Surrogate-model predictions for real and hypothetical materials.

When a (10-12) slab of AuTi5Sb3 in P6_3/mcm, hexagonal is calculated with ML-r²SCAN, the work function is 3.99 eV. We ran ML-r²SCAN on the (001) surface of TmMn4Al8 in I4/mmm and found that its work function is 3.74 eV. When a (221) slab of Pd3Zr in Pm-3m, cubic is calculated with ML-r²SCAN, the work function is 4.28 eV. We ran ML-r²SCAN on a (110) slab of AlReSc2 in Fm-3m, cubic and found that its work function is 3.92 eV.